ML-r2SCAN+rVV10 gives orthorhombic VAg3Po2S2 in Cmm2, no. 35 (T = 300 K) a lattice thermal conductivity κl in the absence of isotopic disorder of 0.77 W m⁻¹ K⁻¹. ML-r2SCAN predicts that orthorhombic BiBa2SbS5 in Cmc21, no. 36 has a lattice contribution to the thermal conductivity at 300 K (directional average, single isotope per element, r2SCAN + BTE) of 0.89 W m⁻¹ K⁻¹. ML-r2SCAN+rVV10 gives AgGaCl4 in P21/c (at 300 K) a lattice thermal conductivity κl in the absence of isotopic disorder of 0.34 W m⁻¹ K⁻¹. ML-r2SCAN gives trigonal LuDyO2S in P3m1, no. 156 (temperature: 300) a lattice contribution to the thermal conductivity at 300 K (directional average, single isotope per element, r2SCAN + BTE) of 14.3 W m⁻¹ K⁻¹. ML-r2SCAN gives triclinic Sr3RaSi2O8 in P-1, no. 2 (temperature: 300) a lattice contribution to the thermal conductivity at 300 K (directional average, single isotope per element, r2SCAN + BTE) of 1.23 W m⁻¹ K⁻¹. ML-r2SCAN+rVV10 gives monoclinic La4N2Te3 in C2/m, no. 12 (T = 300 K) a lattice thermal conductivity κl in the absence of isotopic disorder of 2.47 W m⁻¹ K⁻¹. ML-r2SCAN gives orthorhombic GdPS in Pnma, no. 62 (T = 300 K) a lattice thermal conductivity κl in the absence of isotopic disorder of 6.5 W m⁻¹ K⁻¹. ML-r2SCAN gives Sr3Ga2N4 in Pnna (at 300 K) a lattice thermal conductivity κl in the absence of isotopic disorder of 2.71 W m⁻¹ K⁻¹.